Q: What does ML-r²SCAN+rVV10 give for monolayer SnS in contact with RhTe2?
A: The unrelaxed work of separation is 0.40 J/m².

Task: estimate the ML-HSE06 result for Cs2RbErO3 (C2/m) (remark: 4f levels left out).
Answer: estimated band gap 3.56 eV